As2 K2 Zr1 [P-4m2] | ML-r²SCAN, of the electrons alone, at long wavelengths | birefringence Δn 0.614
Be2NF [P-1] | ML-r2SCAN | birefringence Δn 0.169
In1 Ir1 Pd2 S8 Si2 [R32] | ML-HSE06 | birefringence Δn 0.189
GeSe [Imm2] | ML-HSE06 | birefringence Δn 0.477
F22 O2 Sr1 V5 [P-1] | ML-HSE06 | birefringence Δn 0.047
Cu1 Fr4 P2 Pd1 Si2 [P1] | ML-r²SCAN and r²SCAN+rVV10 | birefringence Δn 0.654
ordered GaSb0.8P0.2 [I-4] | ML-r²SCAN, of the electrons alone, at long wavelengths | birefringence Δn 0.012
La2 S6 Sr1 Zr1 [R3] | ML-r2SCAN | birefringence Δn 0.041
Ag1 As1 Sr1 [P6_3/mmc] | ML-HSE06 | birefringence Δn 0.720
Fr3 H8 Mg1 Rb3 [P-3m1] | ML-r2SCAN | birefringence Δn 0.015
Mg1 Mo1 O5 Rh1 Ta1 [P2_1/c] | ML-HSE06 | birefringence Δn 0.549
O1 S4 Se3 Sn4 [P2_1/c] | ML-HSE06 | birefringence Δn 0.348
C3 Co3 Gd3 O10 Sr6 [C2] | ML-HSE06 | birefringence Δn 0.265
Cr4 Fe1 Mn1 O8 [F-43m] | ML-HSE06, on the structure from r²SCAN+U, of the electrons alone, at long wavelengths | birefringence Δn 0.004
Lu3HfIn5P2O19 [P-1] | ML-HSE06 | birefringence Δn 0.050
Ba1 Bi1 O6 Ru1 [P312] | ML-HSE06 | birefringence Δn 0.617
Cd1 Cs1 Ge1 K2 O8 Tc1 [I-4] | ML-r²SCAN, of the electrons alone, at long wavelengths | birefringence Δn 0.026
As1 Fr2 Na1 [P6_3/mmc] | ML-HSE06 | birefringence Δn 0.175
Ba7 Mn4 O15 [P2_1/c] | ML-HSE06 | birefringence Δn 0.122
Cs2 H6 Li1 N3 [P4_2/m] | ML-HSE06 | birefringence Δn 0.020
Ca4 Hf3 O10 [I4/mmm] | ML-HSE06 | birefringence Δn 0.014
MgZn15Si8O40 [P1] | ML-r2SCAN | birefringence Δn 0.050
Ba1 C2 Cu1 O6 [R-3] | ML-r²SCANh, of the electrons alone, at long wavelengths | birefringence Δn 0.277
O4 Zn2 Zr1 [P1] | ML-HSE06 | birefringence Δn 0.044